Surrogate-model predictions

When Pm-3n V3Ge(111) on R-3 MgPSe3(0001) is calculated with surrogate r²SCAN+rVV10 (remark: this method failed a lab check: work of separation), the work of separation W_sep is 3.05 J/m².

When Pm-3m LaB6(111) on R-3 CaSnF6(11-20) is calculated with surrogate r²SCAN+rVV10 (remark: this method failed a lab check: work of separation), the work of separation W_sep is 0.68 J/m².

We ran surrogate r²SCAN+rVV10 on ZnSe (110) on RbCl (110) and found that its work of separation W_sep is 0.27 J/m².

We ran surrogate r²SCAN+rVV10 on Pt (111) on top of β-gallia-structured Al2O3 (100) (remark: this method failed a lab check: a work of adhesion's change between two substrates) and found that its work of separation W_sep is 0.67 J/m².